AgGa4Al3 (space group C2/m, no. 12) by ML-DFT (r2SCAN) -> modulus of rigidity 16.1 GPa